At the ML-r2SCAN level, a dilute Sn impurity in fcc aluminum shows a heat of solution from its element of 1.14 eV.
At the ML-r2SCAN level, the (100) surface of Zr26N27 (space group Fm-3m) shows a work function of 2.20 eV.
According to ML-r2SCAN+rVV10 with HSE06 band edges, a K(110) coating on Sr-terminated SrSnO₃(010) (orthorhombic perovskite type) has an electron barrier of 0.01 eV.
According to ML-r2SCAN, Li8Sb2Po (space group Immm) has a static dielectric constant of 15.3.
At the ML-r2SCAN with HSE06 band edges level, Ba-site K in Ba₃(BO₃)P (space group P6₃/mmc) (optimal growth conditions for forming the defect) (remark: further charges may be stable) shows a formation energy with Fermi level in mid gap of -0.17 eV.
At the ML-r2SCAN+D3 level, amorphous SeS (atomic ratio Se:S = 51:49) (remark: a learned potential made the glass) shows a formation energy of 0.05 eV/atom.
At the ML-r2SCAN+rVV10 level, Cs2BaSr5Te7 (space group P-1) (at 300 K) shows an isotopically pure lattice thermal conductivity of 1.96 W/(m K).
According to ML-r2SCAN with HSE06 band edges, Zr₂Ga on top of diamond(001) (remark: this method failed a lab check) has an electron barrier of 3.94 eV.
At the ML-HSE06 level, KTl₂InCl₆ (space group R-3) shows a predicted band gap of 4.74 eV.
At the ML-HSE06 level, Rh₄AuCu₅ (space group P321) shows a predicted band gap of 0.00 eV.
At the ML-r2SCAN level, Cl in Al at 600 K shows a free energy of segregation to grain boundaries of -1.41 eV.
At the ML-r2SCAN level, HfAl₃ on top of InP(110) shows an interface energy of 0.90 J/m².
According to an ML model of a learned potential, amorphous Ta–Si–Ti–O (15.1 at.% Ta, 11.7 at.% Si, 4 at.% Ti and 69.2 at.% O) has a density of 4.65 g/cm³.
At the ML-r2SCAN level, the (141) surface plane of CaBiO₂(NO₃) (space group Imm2) shows a surface energy of 0.35 J/m2.
At the ML-r2SCAN level, Y₃InAl₃ (space group C2/m) shows a formation energy of -0.52 eV/atom.
According to ML-r2SCAN+rVV10, Rb₈Ca₃Bi₆As₂Pb₅ (space group P-1) has a hole mass of 1.15 m_e.